Properties predicted by machine learning for materials that may not exist (not calculations)

Calculations on Sr₄LiMg₃Sb₄As in F-43m with ML-r²SCAN and r²SCAN+rVV10 yield an electronic permittivity of 8.5.
Calculations on K₂YNpSe₄ in P2/m with ML-r²SCAN and r²SCAN+rVV10 yield an electronic permittivity of 5.58.